La₇NdAl₈O₂₄ (space group Pm3̄m, cubic) by ML-DFT-r2SCAN (remark: 4f levels left out) -> predicted band gap volume deformation potential -1.5 eV
Sr₂Ca₂YGaAg₂Se₈ (space group P2/m, monoclinic) by ML-r2SCAN+rVV10 -> predicted band gap volume deformation potential 0.8 eV
MnCr₄O₁₂ (space group P1, triclinic) by ML-r2SCAN+U -> predicted band gap volume deformation potential 0.6 eV
AgZnGaSe₃ (space group Cm, monoclinic) by ML-DFT-r2SCAN -> predicted band gap volume deformation potential -3.1 eV
CaCu₂F₁₂ (space group P4̄m2, tetragonal) by ML-r2SCAN+rVV10 -> predicted band gap volume deformation potential 1.6 eV
C₁₂H₈O₁₀P₂Se₂ (space group P1̄, triclinic) by ML-r2SCAN+rVV10 -> predicted band gap volume deformation potential 1.8 eV
Li₂CuTiO₄ (space group C2/m, monoclinic) by ML-r2SCAN+U -> predicted band gap volume deformation potential 1.8 eV
KHgF₃ (space group I4̄, tetragonal) by ML-DFT-r2SCAN -> predicted band gap volume deformation potential 1.2 eV